Surrogate-model predictions for possibly hypothetical materials.

formula  symmetry  system  method  remark  result
ZnIn2SnAs4  I-42m  -  ML-r2SCAN  -  shear modulus 31.8 GPa
HSY  #187  -  ML-r2SCAN  -  electronic permittivity 7.07
Al$_{15}$Ga$_{4}$Ge$_{4}$Pt$_{2}$Y$_{18}$  #191  -  ML-r2SCAN  -  plasma frequency 2.02 eV
monolayer SnO on Cu(100)  -  -  ML-r2SCAN+rVV10 with HSE06 band edges  this method failed a lab check  electron barrier 1.59 eV
(100) C$_{8}$H$_{6}$BrNO$_{3}$ surface  #2  from the bulk band edges  ML-HSE06  -  ionization potential 6.32 eV
CrHf on an a-ZrO$_{2}$ substrate  -  -  ML-r2SCAN  a learned potential made the glass  unrelaxed work of separation 4.09 J/m²
(101) Se$_{4}$SnZn$_{2}$ surface  #121  -  ML-r2SCAN  -  ionization potential 6.08 eV
Al  #225  dilute-limit Sc incorporation  ML-r2SCAN  -  heat of solution from its element -1.22 eV
Cu$_{2}$SiTe$_{3}$  #9  Co$_{\mathrm{Cu}}$, in the growth regime where the defect forms most readily  ML-r2SCAN+rVV10 with HSE06 band edges  further charges may be stable  formation energy with Fermi level in mid gap 1.10 eV
non-crystalline Zr$_{0.54}$Hf$_{0.26}$La$_{0.2}$O$_{1.9}$  -  -  ML-r2SCAN with HSE06's shift  a learned potential made the glass; this method failed a lab check  predicted Tauc gap 5.23 eV
glaserite-type K$_{3}$O$_{8}$V$_{2}$Y  -  Mo$_{\mathrm{V}}$  an ML model of the study of a defect (r2SCAN, against HSE06's band edges)  further charges may be stable  defect's formation energy in mid-gap, under the growth that favours it -1.07 eV
Au$_{4}$InSn$_{3}$  #139  -  ML-r2SCAN  -  formation energy -0.06 eV/atom
(02$\bar{2}$1) Se$_{32}$Sn$_{15}$Zr surface  #166  -  ML-r2SCAN  -  ionization potential 5.67 eV
Al$_{3}$CoGa$_{7}$Mn$_{5}$  #123  -  ML-r2SCAN  -  bulk modulus 97 GPa
As$_{6}$Ba$_{2}$Ca$_{3}$Cs$_{2}$Mg  #2  -  ML-r2SCAN+rVV10  -  formation energy -1.10 eV/atom
(10$\bar{1}$0) InPtTh surface  #189  -  ML-r2SCAN  -  work function 3.47 eV